amorphous As34Sb22Te44 / an ML model of a learned potential / density: 5.67 g/cc
Eu4OCl6 (space group No. 186) / ML-HSE06 hybrid DFT / estimated bandgap energy: 3.27 eV
MoOF4 (space group No. 79) / ML-HSE06 hybrid DFT / high-frequency dielectric constant ε_∞: 2.43
Hg0.3125Zn0.6875Se/MgS0.375Se0.625 on Zn0.625Cd0.375Se(001) / ML-HSE06+SOC (remark: this method failed a lab check) / band offset VBM(Hg0.3125Zn0.6875Se) − VBM(MgS0.375Se0.625): 1.20 eV
CoSi2(111) contact to 1L-phosphorene / ML-r²SCAN+rVV10 with HSE06 band edges (remark: this method failed a lab check) / n-type Schottky barrier: 0.56 eV
ZnScRhO4 (space group Imma) / ML-HSE06 hybrid DFT / high-frequency dielectric constant ε_∞: 4.67
CdSnP14 (space group Pnma) / ML-r²SCAN, quasi-harmonic to first order / direction-averaged linear expansion coefficient α_L(300 K) computed with the r2SCAN functional: 11.4 10⁻⁶/K
W2B/α-Ga2O3(0001) Schottky junction / ML-r²SCAN with HSE06 band edges (remark: this method failed a lab check) / n-type Schottky barrier: 0.56 eV
Be2ZnSe3 (space group No. 9), point defect Li(Zn) / ML-r²SCAN with HSE06 band edges (remark: further charges may be stable) / charge-state transition level (-/0) referenced to the VBM: 0.21 eV
CuV8Al5Sr (space group No. 107) / ML-r2SCAN meta-GGA / electron-phonon resistivity at 300 K: 71 uOhm cm
ThK2Cl6 (space group No. 189) / ML-r2SCAN meta-GGA / shear modulus: 10.7 GPa
Ba2NiMnO4 (space group P2/m) / ML-r²SCAN+U and PBEsol+U / total (electronic + ionic) dielectric constant: 24.8
Cu2Tb3Ge4 (space group No. 12) / ML-r²SCAN+D4 / shear modulus: 62 GPa
In0.0625Al0.75Ga0.1875N/In0.0625Al0.375Ga0.5625N on a (0001) ZnO substrate / ML-HSE06+SOC (remark: this method failed a lab check) / band offset CBM(In0.0625Al0.375Ga0.5625N) − CBM(In0.0625Al0.75Ga0.1875N): -0.44 eV
trigonal PtS2(0001)/cubic Si(100) stack, fit 2 / ML-r²SCAN+rVV10 with HSE06 band edges / band offset VBM(PtS2) − VBM(Si): 0.16 eV
a-Se0.35Te0.28In0.26Ge0.11 / ML-r²SCAN+rVV10 (remark: a learned potential made the glass) / modulus of elasticity: 26.9 GPa